compound; theory; remark; estimated Tauc gap [eV]
melt-quenched amorphous TiO₂–SiO₂ (86 mol% TiO₂, 14 mol% SiO₂); ML-r²SCAN with HSE06's shift; "a learned potential made the glass; this method failed a lab check"; 4.09